Neural-network predictions for known or invented materials (not calculations):

Sc-Ga compound ScGa [#123] by ML-r2SCAN+rVV10 → shear modulus 43.8 GPa
hafnium mercury sulfide HfHgS₃ [#62], (001) facet by ML-r2SCAN+rVV10 → ionization potential 6.27 eV
Ca₈Zr₂Ta₇N₇O₁₉ [#1] by ML-DFT-HSE06 → predicted band gap 2.95 eV
W₃La/amorphous ZrO₂ interface, interfacial oxygen 7 nm⁻² by ML-DFT-r2SCAN (remark: a learned potential made the glass) → unrelaxed work of separation 3.03 J/m²
niobium iron nickel antimonide NbFe₄Ni₂Sb₄ [#194] by ML-DFT-r2SCAN → plasma frequency 1.91 eV
Mg₂SF₂ [#164] by ML-DFT-r2SCAN → bulk modulus 94 GPa
1L-ZrSe₃/HfSiS by ML-r2SCAN+rVV10 with HSE06 band edges (remark: this method failed a lab check) → electron barrier 0.37 eV
a-Ge₀.₅Si₀.₃₃Ca₀.₁₇O₁.₈₃ by ML-r2SCAN+rVV10 (remark: a learned potential made the glass) → Young's modulus 60 GPa